Estimated by a model fitted to DFT

{"formula": "P63/mmc Nb2GaC(0001) covered by P63/mmc Ti3Al(0001)", "xc": "surrogate r²SCAN+rVV10", "work of separation [J/m²]": 4.8}
{"formula": "I4/mmm NbGa3(001) covered by Fm-3m Co(111)", "xc": "surrogate r²SCAN+rVV10", "work of separation [J/m²]": 3.7}
{"formula": "TiSi(210) with an Au(001) overlayer", "xc": "surrogate r²SCAN+rVV10", "remark": "this method has passed no lab check, and failed one on pairs that react", "work of separation [J/m²]": 2.5}
{"formula": "P63/mmc Ti3SiC2(10-12) covered by P4/mmm FePd(001)", "xc": "surrogate r²SCAN+rVV10", "work of separation [J/m²]": 4.3}
{"formula": "Pbcm PbO(100) covered by R-3c TeO3(0001)", "xc": "surrogate r²SCAN+rVV10", "work of separation [J/m²]": 1.2}
{"formula": "P-3m1 Ba3MgNb2O9(01-11) on P63/mmc MoSe2(0001)", "xc": "surrogate r²SCAN+rVV10", "work of separation [J/m²]": 0.5}
{"formula": "P63/m Ti3Se4(10-10) covered by P4/mbm Mo3B2(201)", "xc": "surrogate r²SCAN+rVV10", "work of separation [J/m²]": 2.1}
{"formula": "I4/mmm In(101) covered by Pm-3m TmTl(100)", "xc": "surrogate r²SCAN+rVV10", "work of separation [J/m²]": 2.1}
{"formula": "Pm-3m MgAu(111) on P4/mbm YB4(100)", "xc": "surrogate r²SCAN+rVV10", "work of separation [J/m²]": 2.2}
{"formula": "Fddd Ag2SO4(011) covered by C2/m Ni3Sn4(001)", "xc": "surrogate r²SCAN+rVV10", "remark": "this method failed a lab check: work of separation", "work of separation [J/m²]": 1.2}
{"formula": "Cmcm CsCuO(010) covered by Pmn21 Cu2CdGeS4(010)", "xc": "surrogate r²SCAN+rVV10", "work of separation [J/m²]": 0.4}
{"formula": "P-421c Pd4Se(110) covered by P63/mmc AuSn(0001)", "xc": "surrogate r²SCAN+rVV10", "work of separation [J/m²]": 2.9}
{"formula": "P42/mnm GeO2(101) covered by P-3m1 Ni2In3(10-10)", "xc": "surrogate r²SCAN+rVV10", "remark": "this method failed a lab check: work of separation", "work of separation [J/m²]": 1.5}
{"formula": "Pd(111) on TaN-ended Ta2N(10−11) (ε-Fe2N structure)", "xc": "surrogate r²SCAN+rVV10", "remark": "this method has passed no lab check, and failed one on pairs that react", "work of separation [J/m²]": 3.7}
{"formula": "Pm-3m CoAl(100) covered by P63/mmc Pt2Si3(10-10)", "xc": "surrogate r²SCAN+rVV10", "work of separation [J/m²]": 4.9}
{"formula": "Pbcm PbO(100) covered by Pna21 BeSiN2(100)", "xc": "surrogate r²SCAN+rVV10", "work of separation [J/m²]": 0.9}